Within ML-r²SCAN on a learned potential's paths, migration of the aluminum interstitial in cubic SrAl₃ in Pm-3m (path: the easiest) is found to have a diffusion barrier of 0.35 eV.
Within ML-HSE06, trigonal Sr₁₆La₇YF₅₆ in P3m1 is found to have a high-frequency dielectric constant of 2.32.
P in Al at 500 K was studied in ML-r2SCAN, where its Gibbs free energy of grain boundary segregation equals -0.60 eV.
tetragonal Y₂Ta₃Ga₄Sn in P-4m2 was studied in ML-r2SCAN, where its predicted band gap E_g equals 0.00 eV.
Within ML-r²SCAN and PBEsol+U, orthorhombic ZnWN₂ in Pbcm is found to have a high-frequency dielectric constant of 14.3.
Within ML-r2SCAN, BaZnSiO4 in Cm is found to have an effective mass (holes) of 3.6 m_e.
Within ML-r2SCAN, cubic NbRhSb in F-43m is found to have a predicted band gap E_g of 0.00 eV.
amorphous Sc-Ti-Si-O (cation ratio Sc:Ti:Si = 39:37:24) was studied in ML-HSE06 (remark: a learned potential made the glass), where its predicted electronic band gap taking tail states into account equals 4.42 eV.
Within ML-r2SCAN, the (0001) surface of hexagonal Al₂HfN₃ in P-6m2 is found to have a workfunction of 3.77 eV.
Within ML-GW (G0W0 from r²SCAN), triclinic Mg₂Al₂ZnTeS₅ in P-1 is found to have a predicted band gap E_g of 4.32 eV.
hexagonal La₃Cr₂FeO₉ in P6₃/mmc was studied in ML-r²SCAN, quasi-harmonic to first order, where its mean linear thermal expansion coefficient at 300 K from r2SCAN equals 9.2 ppm/K.
CoSi₂(111)/1L phosphorene was studied in ML-r²SCAN+rVV10 with HSE06 band edges (remark: this method failed a lab check), where its φ_Bn equals 0.56 eV.
An Al(Sn) center in tetragonal Cd₂SnGeP₄ in I-4 (in the growth limit that most favours this defect) was studied in ML-r²SCAN with HSE06 band edges (remark: further charges may be stable), where its formation energy (E_F = E_g/2) equals 0.21 eV.
The (2-1-13) surface of rhombohedral yttrium monoaluminate in R-3 was studied in ML-r2SCAN, where its ionisation energy equals 5.71 eV.
The (20-21) surface of hexagonal YMoN₂ in P6₃/mmc was studied in ML-r2SCAN, where its E_surf equals 1.21 J/m².
orthorhombic PrO(NO₃) in Aem2 was studied in ML-r²SCAN and HSE06, where its high-frequency dielectric constant equals 2.96.